Q: What does ML-DFT (r2SCAN) give for Y44Ge10Ir18Rh [Immm]?
A: The density of states at the Fermi level is 0.525 per eV per atom.

Task: estimate the ML-r2SCAN+rVV10 result for Fm-3m SrS(100) on I-4 Cu2ZnSnS4(100).
Answer: shortest nearest-neighbor distance across the interface 2.74 Å